{"compound": "MoN2 (molybdenum dinitride)", "space_group": "P-6m2, no. 187", "system": "T = 300 K", "method": "ML-r2SCAN meta-GGA", "monoisotopic lattice thermal conductivity [W/mK]": 217}
{"compound": "C16H14N2O2S", "space_group": "P-1", "method": "ML-r2SCAN meta-GGA", "average lattice thermal conductivity κL at room temperature without isotope scattering (Boltzmann transport equation, r2SCAN) [W/mK]": 1.5}
{"compound": "YInSe3", "space_group": "Cmcm, no. 63", "method": "ML-r2SCAN meta-GGA", "average lattice thermal conductivity κL at room temperature without isotope scattering (Boltzmann transport equation, r2SCAN) [W/mK]": 1.2}
{"compound": "Mn3SiSe5", "space_group": "Pmn21, no. 31", "system": "T = 300 K", "method": "ML-r²SCAN+rVV10", "monoisotopic lattice thermal conductivity [W/mK]": 1.2}
{"compound": "AcMoO4", "space_group": "P42/mnm, no. 136", "system": "T = 300 K", "method": "ML-r2SCAN meta-GGA", "monoisotopic lattice thermal conductivity [W/mK]": 4}
{"compound": "AlOF (aluminum fluoride oxide)", "space_group": "P-6m2, no. 187", "system": "temperature: 300", "method": "ML-r2SCAN meta-GGA", "average lattice thermal conductivity κL at room temperature without isotope scattering (Boltzmann transport equation, r2SCAN) [W/mK]": 42}
{"compound": "BaNaB9O15", "space_group": "R3c, no. 161", "system": "T = 300 K", "method": "ML-r2SCAN meta-GGA", "monoisotopic lattice thermal conductivity [W/mK]": 1.5}
{"compound": "Zn3Se2S", "space_group": "Cc", "method": "ML-r2SCAN meta-GGA", "average lattice thermal conductivity κL at room temperature without isotope scattering (Boltzmann transport equation, r2SCAN) [W/mK]": 16}
{"compound": "Zn5Si28P4", "space_group": "P2/m", "system": "at 300 K", "method": "ML-r²SCAN+rVV10", "monoisotopic lattice thermal conductivity [W/mK]": 12}
{"compound": "Rb4OsF6", "space_group": "R-3c, no. 167", "method": "ML-r2SCAN meta-GGA", "average lattice thermal conductivity κL at room temperature without isotope scattering (Boltzmann transport equation, r2SCAN) [W/mK]": 1.0}
{"compound": "Li2ThSiO5", "space_group": "P31c, no. 159", "system": "T = 300 K", "method": "ML-r2SCAN meta-GGA", "monoisotopic lattice thermal conductivity [W/mK]": 5}
{"compound": "CsPrCdPtSe3S", "space_group": "C2/c", "method": "ML-r2SCAN meta-GGA", "average lattice thermal conductivity κL at room temperature without isotope scattering (Boltzmann transport equation, r2SCAN) [W/mK]": 0.9}
{"compound": "MgZn4Si3Sn2P10", "space_group": "I-4, no. 82", "system": "T = 300 K", "method": "ML-r2SCAN meta-GGA", "monoisotopic lattice thermal conductivity [W/mK]": 20}
{"compound": "Be6SiSe6O2", "space_group": "P3", "system": "temperature: 300", "method": "ML-r2SCAN meta-GGA", "average lattice thermal conductivity κL at room temperature without isotope scattering (Boltzmann transport equation, r2SCAN) [W/mK]": 26}
{"compound": "LiSmTe2", "space_group": "R-3m", "system": "at 300 K", "method": "ML-r²SCAN+rVV10", "monoisotopic lattice thermal conductivity [W/mK]": 1.7}
{"compound": "La2CaSiO6", "space_group": "R-3, no. 148", "method": "ML-r2SCAN meta-GGA", "average lattice thermal conductivity κL at room temperature without isotope scattering (Boltzmann transport equation, r2SCAN) [W/mK]": 2.6}